Mg2Fe(PO4)2 (P-1) by ML-r²SCAN+U -> energy offset ΔE to the next same-spin valence band 1.13 eV
Na2La2Ti3O10 (P-1) by ML-DFT (r2SCAN) -> max. polar LO freq. 896 1/cm
Ag3TaF2Cl6 (C2/m) by ML-r²SCAN+rVV10 shifted to the HSE06 gap -> predicted E_onset − E_g 0.19 eV
Cr(110) on Re-ended ReB2(0001) (rhenium diboride structure) by ML-r²SCAN+rVV10 (remark: this method failed a lab check) -> equilibrium contact angle 54 degrees
Ba2ZnGa8Cu (Pmm2) by ML-DFT (r2SCAN) -> density of states at the Fermi level 0.32 per eV per atom
YTi2Co3 (P4/mmm) by ML-DFT (r2SCAN) -> C12 75 GPa
SrCrSiO6 (C2) by ML-DFT (r2SCAN) -> C11 208 GPa
CdAl2SiSb4 (I-4) by ML-DD-r²SCANH with spin-orbit coupling -> DD-r2SCANH minimum direct gap minus fundamental gap 0.08 eV
Y4Sb2Rh2N2O13 (Pmm2) by ML-DFT (r2SCAN) -> bulk modulus of elasticity 124 GPa
K3MnCrO8 (P1) by ML-DFT (r2SCAN) -> normal-incidence reflectance below the band gap 0.08
K2TlYCl6 (P21/c) by ML-r²SCAN+rVV10 shifted to the HSE06 gap -> linear absorption coefficient (direct transitions, 589 nm) 0 per μm
Ag2HgSiSe3S (P21/m) by ML-r²SCAN+rVV10 -> heat capacity per unit mass at constant volume and 298 K 0.26 J/(g K)
Sr2Pd4In3Si (P-4m2) by ML-DFT (r2SCAN) -> ρλ figure of merit along the worst transport axis 33 ×10⁻¹⁶ Ω m²
K2Pt3USe6 (Fmmm) by ML-r²SCAN+rVV10 -> C12 22 GPa
ZnVO3 (P-1) by ML-r²SCAN+U -> C13 81 GPa
HfTaCAu (P63mc) by ML-DFT (r2SCAN) -> heat of formation with spin-orbit effects included -0.7 eV atom⁻¹
Sr(001)/Si-terminated V3Si(111) by ML-r²SCAN+rVV10 -> interlayer distance at the interface 2.0 angstrom
PtPd5N6 (Immm) by ML-DFT (r2SCAN) -> σ_abs/V for a small spherical nanoparticle in water at λ = 400–700 nm 17 μm²/μm³
NiGaO3 (Imma) by ML-r²SCAN+U -> fraction of daylight transmitted by a 10-nm-thick film 75 %
Au2NiS3 (C2) by ML-DFT (r2SCAN) -> S-wave velocity V_S 1.6 km/s
BaLa4Ti2NiO12 (R-3) by ML-r²SCAN+U -> E(lowest non-FM order) − E(FM) -2 meV per magnetic atom
HfZrAg2Au2 (Immm) by ML-DFT (r2SCAN) -> minimum unscreened plasma frequency 2.9 eV
MgGe3O6 (P312) by ML-r²SCAN+U -> C33 160 GPa
Li15MgGa2Ge8 (R-3m) by ML-DFT (r2SCAN) -> minimum unscreened plasma frequency 2.3 eV